Estimated by a model fitted to DFT

Task: estimate the ML-r2SCAN+rVV10 result for Nb(110) on N-ended Ta2N(11−21) (ε-Fe2N structure) (remark: this method has passed no lab check, and failed one on pairs that react).
Answer: work of separation 3.83 J/m²

Task: estimate the ML-r2SCAN+rVV10 result for the orthorhombic Sr2Nb2O7(010)/tetragonal CuAlSe2(101) interface.
Answer: work of separation 0.57 J/m²

Q: What does ML-r2SCAN+rVV10 give for the cubic LaPb3(111)/cubic Ba3SnO(111) interface?
A: The work of separation is 1.28 J/m².

Q: What does ML-r2SCAN+rVV10 give for the α-Ta(110)/cubic AuZn(100) interface?
A: The work of separation is 3.62 J/m².

Task: estimate the ML-r2SCAN+rVV10 result for P-6m2 TaN(10-10) on Fd-3m ZrW2(100).
Answer: work of separation 3.44 J/m²

Q: What does ML-r2SCAN+rVV10 give for the trigonal Ti3O(0001)/CsCl-type TmTl(111) interface?
A: The work of separation is 2.99 J/m².

Task: estimate the ML-r2SCAN+rVV10 result for the hexagonal Ti(0001)/chalcopyrite CuInTe2(001) interface (remark: this method failed a lab check: work of separation).
Answer: work of separation 2.46 J/m²

Task: estimate the ML-r2SCAN+rVV10 result for Fd-3m ScNi2(100) on Pm-3m ScPt3(111).
Answer: work of separation 3.96 J/m²